a film of ErAu on 3C-SiC(001) was studied in ML-r2SCAN with HSE06 band edges (remark: this method failed a lab check; 4f levels left out), where its electron barrier equals 0.43 eV. Within ML-HSE06 with spin–orbit coupling, a GaSb/In0.125Al0.875As0.5625Sb0.4375 heterostructure, strained to GaSb (110) (remark: this method failed a lab check) is found to have a hole barrier from the first layer into the second of 0.61 eV. ScBrCl (Pmn21) was studied in ML-r2SCAN+U+rVV10, where its electron effective mass equals 3.1 m_e. Within ML-rev-vdW-DF2, Nb3S2(0001) (P-3m1) is found to have a work function of 5.30 eV. Within ML-r²SCAN, Ca4O9Ru4Sb2Sc2 (I41md) is found to have a formation energy of -2.32 eV/atom. Within ML-HSE06 on a learned potential's paths, copper diffusing interstitially in BaCuTe3Y (Cmcm) (ion charge: 1, path: the easiest) is found to have a migration barrier of 0.72 eV. The As_Sn–Sn_As double antisite in AsNSn (P21/c) (charge: 0) was studied in ML-r²SCAN, where its energy to exchange two nearby atoms equals 0.83 eV. amorphous SiO2-CaO-P2O5 (molar ratio 65.3:31.1:3.6) was studied in ML-r2SCAN+rVV10 (remark: a learned potential made the glass), where its formation energy equals -3.07 eV/atom.